# Neural-network predictions

Calculations on Gd migration by the vacancy mechanism in GdAs (P1) (charge: 3, path: the easiest) with ML-r²SCAN on a learned potential's paths yield a migration barrier of 2.22 eV.
Calculations on Y vacancy diffusion in Y$_{5}$InGa$_{2}$ intermetallic (I4/mcm) (path: the easiest) with ML-r²SCAN on a learned potential's paths yield a migration barrier of 0.73 eV.
With ML-r²SCAN on a learned potential's paths, we obtain for O vacancy diffusion in Sm$_{2}$O$_{2}$(HfN$_{2}$) (P-3m1) (ion charge: -2, path: the easiest) a migration barrier of 1.09 eV.
Calculations on $\mathrm{O_{i}}$ diffusion in Zr$_{6}$As$_{2}$O (P3m1) (path: the easiest) with ML-r²SCAN on a learned potential's paths yield a migration barrier of 1.78 eV.
With ML-HSE06 on a learned potential's paths, we obtain for $\mathrm{Ag_{i}}$ diffusion in AgZnTeSe$_{3}$ (Pnma) (ion charge: 1, path: the easiest) a migration barrier of 0.24 eV.
With ML-r²SCAN+rVV10 on a learned potential's paths, we obtain for $\mathrm{Cd_{i}}$ diffusion in zinc cadmium selenide (Zn$_{2}$CdSe$_{3}$) (Cc) (ion charge: 2, path: the easiest) a migration barrier of 0.48 eV.
With ML-r²SCAN on a learned potential's paths, we obtain for Re vacancy diffusion in LaRh$_{2}$Zn$_{2}$Re intermetallic (P4/mmm) (path: the easiest) a migration barrier of 2.46 eV.
Calculations on Al vacancy diffusion in AlNO$_{4}$ (Pbcn) (ion charge: 3, path: the easiest) with ML-HSE06 on a learned potential's paths yield a migration barrier of 1.77 eV.
Calculations on S migration by the vacancy mechanism in Sr2Cu3S5 (Cmmm) (charge: -2, path: the easiest) with ML-HSE06 on a learned potential's paths yield a migration barrier of 0.66 eV.
Calculations on $\mathrm{Zr_{i}}$ diffusion in Zr$_{2}$Zn intermetallic (P6$_{3}$/mmc) (path: the easiest) with ML-r²SCAN on a learned potential's paths yield a migration barrier of 0.26 eV.
With ML-HSE06 on a learned potential's paths, we obtain for Sb vacancy diffusion in Cu$_{3}$HgMnSbO$_{6}$ (P1) (ion charge: 2, path: the easiest) a migration barrier of 1.61 eV.
With ML-r²SCAN+rVV10 on a learned potential's paths, we obtain for Cu migration by the vacancy mechanism in MgCu7Te8 (F-43m) (charge: 2, path: the easiest) a migration barrier of 0.64 eV.
Calculations on Pd vacancy diffusion in Pd(VO$_{3}$)$_{2}$ (P2$_{1}$/c) (ion charge: 2, path: the easiest) with ML-r²SCAN+rVV10 on a learned potential's paths yield a migration barrier of 1.66 eV.
With ML-r²SCAN+rVV10 on a learned potential's paths, we obtain for Sr vacancy diffusion in Sr$_{3}$GeO (R3m) (ion charge: 2, path: the easiest) a migration barrier of 0.50 eV.
Calculations on La vacancy diffusion in lanthanum actinium oxide (LaAcO$_{3}$) (Pnma) (ion charge: 3, path: the easiest) with ML-HSE06 on a learned potential's paths yield a migration barrier of 2.54 eV.
With ML-HSE06 on a learned potential's paths, we obtain for O vacancy diffusion in strontium zirconium vanadium oxide (SrZrV$_{2}$O$_{8}$) (C2/m) (ion charge: -2, path: the easiest) a migration barrier of 0.74 eV.
Calculations on W vacancy diffusion in W$_{5}$Ga$_{3}$ intermetallic (I4/mcm) (path: the easiest) with ML-r²SCAN on a learned potential's paths yield a migration barrier of 2.47 eV.
With ML-r²SCAN on a learned potential's paths, we obtain for $\mathrm{Zr_{i}}$ diffusion in zirconium germanide (Zr$_{5}$Ge$_{3}$) (P6$_{3}$/mcm) (path: the easiest) a migration barrier of 0.77 eV.
With ML-r²SCAN on a learned potential's paths, we obtain for Ti vacancy diffusion in titanium molybdenum carbide (Ti$_{3}$MoC$_{2}$) (R-3m) (path: the easiest) a migration barrier of 2.55 eV.
Calculations on Cr migration by the interstitial mechanism in TmCr4Fe8 (P-42m) (path: the easiest) with ML-r²SCAN on a learned potential's paths yield a migration barrier of 0.70 eV.
Calculations on Ca vacancy diffusion in calcium nickel phosphide (CaNi$_{2}$P$_{2}$) (I4/mmm) (path: the easiest) with ML-r²SCAN on a learned potential's paths yield a migration barrier of 3.17 eV.
Calculations on Li migration by the vacancy mechanism in Li4TaSb3O12 (R3) (charge: 1, path: the easiest) with ML-HSE06 on a learned potential's paths yield a migration barrier of 1.36 eV.
With ML-r²SCAN on a learned potential's paths, we obtain for Fe vacancy diffusion in iron silicide (Fe$_{13}$Si$_{3}$) (Pm-3m) (path: the easiest) a migration barrier of 0.53 eV.
With ML-HSE06 on a learned potential's paths, we obtain for O migration by the vacancy mechanism in CsSrSiO3(OH) (P21) (charge: -2, path: the easiest) a migration barrier of 0.58 eV.
With ML-HSE06 on a learned potential's paths, we obtain for O migration by the vacancy mechanism in Li15W4O20 (P42nm) (charge: 2, path: the easiest) a migration barrier of 1.00 eV.
With ML-r²SCAN on a learned potential's paths, we obtain for Au vacancy diffusion in LaAu$_{4}$In$_{3}$ intermetallic (R-3m) (path: the easiest) a migration barrier of 0.58 eV.
Calculations on O vacancy diffusion in iridium bismuth oxide (IrBiO) (P2$_{1}$3) (ion charge: -2, path: the easiest) with ML-r²SCAN on a learned potential's paths yield a migration barrier of 2.37 eV.
Calculations on Bi vacancy diffusion in Ta$_{2}$Bi$_{9}$S$_{14}$NO$_{7}$ (P2$_{1}$/m) (ion charge: 3, path: the easiest) with ML-r²SCAN on a learned potential's paths yield a migration barrier of 1.36 eV.
With ML-HSE06 on a learned potential's paths, we obtain for O migration by the vacancy mechanism in K2RuTaO6 (Cmmm) (charge: -2, path: the easiest) a migration barrier of 0.99 eV.
With ML-r²SCAN+rVV10 on a learned potential's paths, we obtain for Mg vacancy diffusion in B3 MgTe (path: the easiest) a migration barrier of 0.69 eV.
Calculations on Zn vacancy diffusion in zinc tin phosphide (ZnSnP$_{2}$) (I-42d) (ion charge: 2, path: the easiest) with ML-r²SCAN on a learned potential's paths yield a migration barrier of 1.82 eV.
With ML-r²SCAN+rVV10 on a learned potential's paths, we obtain for F migration by the interstitial mechanism in Ba5As3F (I4/mcm) (charge: -1, path: the easiest) a migration barrier of 0.61 eV.